| Crystal | Symmetry | Functional | Estimated band gap [eV] |
|---|---|---|---|
| BiLa3Se3 | #198 | ML-rev-vdW-DF2 | 0.75 |